Machine-learning estimates for materials that may not exist:

With ML-r2SCAN meta-GGA, we obtain for trigonal MnAs₂O₆ [P-31m] (remark: without LO-TO splitting) a highest-frequency Γ mode without LO–TO splitting of 723 cm⁻¹. Calculations on monoclinic Ca₂GaRuO₆ [Cm] with ML-r2SCAN meta-GGA (remark: without LO-TO splitting) yield a highest-frequency Γ mode without LO–TO splitting of 766 cm⁻¹.